ML-r2SCAN gives amorphous 73.4SiO2-15.8Ta2O5-10.8Y2O3 (mol%) (remark: a learned potential made the glass) an estimated gap with tail states of 4.1 eV.

ML-r2SCAN predicts that amorphous Si93W7 oxynitride with 26% N (remark: a learned potential made the glass) has an estimated gap with tail states of 2.7 eV.

ML-r2SCAN+D3 gives amorphous Si51Te4Ga45 (remark: a learned potential made the glass) an estimated gap without tail states of 1.7 eV.

ML-r2SCAN gives amorphous 56.2MgO-31.5SiO2-6.7Al2O3-5.6Ta2O5 (mol%) (remark: a learned potential made the glass) an estimated gap with tail states of 4.2 eV.

ML-HSE06 gives amorphous Ge47Se53 (remark: a learned potential made the glass) an estimated gap without tail states of 1.9 eV.

ML-r2SCAN+D3 predicts that amorphous As16Si8Se39Te37 (remark: a learned potential made the glass) has an estimated gap without tail states of 1.3 eV.

ML-HSE06 gives amorphous Ga13As5Te82 (remark: a learned potential made the glass) an estimated gap without tail states of 1.2 eV.

ML-r2SCAN predicts that amorphous Si93Mg7 oxide (remark: a learned potential made the glass) has an estimated gap with tail states of 4.9 eV.

ML-r2SCAN gives amorphous 49.6La2O3-45SiO2-5.4Y2O3 (mol%) (remark: a learned potential made the glass) an estimated gap with tail states of 4.3 eV.

ML-HSE06 gives amorphous 72.6SiO2-27.4Sc2O3 (mol%) (remark: a learned potential made the glass) an estimated gap with tail states of 5.6 eV.

ML-HSE06 predicts that amorphous Ga16Ge84 (remark: a learned potential made the glass) has an estimated gap without tail states of 1.6 eV.

ML-r2SCAN+D3 predicts that amorphous As56S12Se26Te6 (remark: a learned potential made the glass) has an estimated gap without tail states of 1.5 eV.

ML-r2SCAN predicts that amorphous AlO0.913N0.391 (remark: a learned potential made the glass) has an estimated gap with tail states of 3.0 eV.

ML-HSE06 gives amorphous Si19Ge16S65 (remark: a learned potential made the glass) an estimated gap without tail states of 3.3 eV.

ML-HSE06 gives amorphous Si0.78Ta0.22O1.213N0.598 (remark: a learned potential made the glass) an estimated gap with tail states of 3.3 eV.

ML-r2SCAN predicts that amorphous Te90Y10 oxynitride with 38% N (remark: a learned potential made the glass) has an estimated gap with tail states of 1.8 eV.

ML-r2SCAN gives amorphous Si0.36Ta0.29Al0.23Ti0.12O1.015N0.677 (remark: a learned potential made the glass) an estimated gap with tail states of 2.2 eV.

ML-HSE06 predicts that amorphous Si65Sc28Al7 oxide (remark: a learned potential made the glass) has an estimated gap with tail states of 5.6 eV.

ML-HSE06 gives amorphous 66.7Al2O3-20MgO-13.3SiO2 (mol%) (remark: a learned potential made the glass) an estimated gap with tail states of 5.2 eV.

ML-HSE06 predicts that amorphous Si0.78Sr0.18La0.04O1.4N0.267 (remark: a learned potential made the glass) has an estimated gap with tail states of 4.7 eV.

ML-HSE06 predicts that amorphous Ge0.74Al0.21Y0.05O1.36N0.34 (remark: a learned potential made the glass) has an estimated gap with tail states of 3.9 eV.

ML-r2SCAN gives amorphous 52.7Al2O3-47.3TeO2 (mol%) (remark: a learned potential made the glass) an estimated gap with tail states of 3.0 eV.

ML-HSE06 gives amorphous As36Ga14Se50 (remark: a learned potential made the glass) an estimated gap without tail states of 2.0 eV.

ML-r2SCAN+D3 gives amorphous Si39Te35Ga26 (remark: a learned potential made the glass) an estimated gap without tail states of 1.4 eV.

ML-HSE06 gives amorphous Ga21Ge18Si12S49 (remark: a learned potential made the glass) an estimated gap without tail states of 2.3 eV.

ML-r2SCAN+D3 gives amorphous Si16As6S44Se34 (remark: a learned potential made the glass) an estimated gap without tail states of 2.2 eV.

ML-r2SCAN gives amorphous 77Ga2O3·23Al2O3 (remark: a learned potential made the glass) an estimated gap with tail states of 3.3 eV.

ML-HSE06 gives amorphous S14As5Ge62Se19 (remark: a learned potential made the glass) an estimated gap without tail states of 1.6 eV.

ML-r2SCAN+D3 gives amorphous As50Sb10S40 (remark: a learned potential made the glass) an estimated gap without tail states of 1.6 eV.

ML-r2SCAN gives amorphous Al62Mg38 oxide (remark: a learned potential made the glass) an estimated gap with tail states of 3.8 eV.

ML-HSE06 predicts that amorphous Si0.7Sr0.13Ta0.1Ti0.07O1.326N0.396 (remark: a learned potential made the glass) has an estimated gap with tail states of 3.6 eV.

ML-HSE06 gives amorphous Ge59As15Se26 (remark: a learned potential made the glass) an estimated gap without tail states of 1.5 eV.